Surrogate-model predictions

monoclinic HfO2 (P21/c, no. 14), defect pair of a Li interstitial defect and interstitial O by ML-estimated HSE06 → pairing energy (E_F at the CBM, positive if bound) 0.44 eV